Estimated by a model fitted to DFT

HZO (space group No. 7), Mg–Li defect pair (Mg_Hf–Li_i), chemically ordered alloy
functional: ML-predicted DFT-HSE06
remark: shallow levels aren't counted
ε(+/−) − Ev: 0.91 eV

wurtzite ZnO (space group P63mc), interstitial Cl next to interstitial vanadium (V, which isn't a vacancy)
functional: ML-predicted DFT-HSE06
remark: shallow levels aren't counted
ε(4+/3+) − Ev: 0.78 eV